Estimated by a model fitted to DFT

ML-estimated HSE06 run on m-HfO₂, (Mnᵢ + Nᵢ) complex (remark: shallow levels aren't counted) finished: E(6+/5+) - E_VBM = 1.05 eV
ML-predicted HSE06 run on 4H-SiC [P6₃mc], (Bi(C) + N(C)) complex (remark: shallow levels aren't counted) finished: E(2+/0) - E_VBM = 2.14 eV
surrogate HSE06 run on hexagonal La₂O₃ [P3̄m1], (Ga(La) + Niᵢ) complex (remark: shallow levels aren't counted) finished: E(3+/2+) - E_VBM = 0.98 eV
estimated HSE06 run on beta-Si3N4 [P63/m], interstitial K next to interstitial vanadium (V, which isn't a vacancy) (remark: shallow levels aren't counted) finished: E(−/2−) - E_VBM = 5.6 eV
ML-predicted HSE06 run on bixbyite Sc₂O₃, (In(Sc) + Se(O)) complex (remark: shallow levels aren't counted) finished: E(4+/2+) - E_VBM = 0.67 eV
ML-predicted HSE06 run on monoclinic Ga₂O₃, (Mn(Ga) + N(O)) complex (remark: shallow levels aren't counted) finished: E(−/2−) - E_VBM = 3.59 eV
ML-HSE06 run on α-Al₂O₃ [R3̄c], (V(O) + Naᵢ) complex (remark: shallow levels aren't counted) finished: E(+/0) - E_VBM = 6.56 eV
ML-predicted HSE06 run on tungstenite (WS₂) [P6₃/mmc], (Cl(S) + Si(S)) complex (remark: shallow levels aren't counted) finished: acceptor ionization energy (0/−) = 0.78 eV
ML-HSE06 run on cubic GaP, (Fᵢ + Hᵢ) complex (remark: shallow levels aren't counted) finished: E(0/2−) - E_VBM = 1.99 eV
ML-predicted HSE06 run on monoclinic ZrO₂ [P2₁/c], (Se(O) + Cᵢ) complex (remark: shallow levels aren't counted) finished: E(6+/4+) - E_VBM = 0.96 eV
ML-estimated HSE06 run on diamond cubic Si [Fd-3m], Ag on Si's site next to interstitial Li (remark: shallow levels aren't counted) finished: acceptor ionization energy (0/−) = 0.77 eV
ML-HSE06 run on tetragonal rutile SnO₂, (S(O) + Beᵢ) complex (remark: shallow levels aren't counted) finished: E(6+/4+) - E_VBM = 0.31 eV
ML-estimated HSE06 run on ordered Hf₀.₅Zr₀.₅O₂ [Pc], (Ga(Hf) + Zn(Zr)) complex, ordered alloy structure (remark: shallow levels aren't counted) finished: acceptor ionization energy (0/−) = 1.07 eV
surrogate HSE06 run on α-quartz SiO₂, (B(Si) + Oᵢ) complex (remark: shallow levels aren't counted) finished: E(−/3−) - E_VBM = 5.49 eV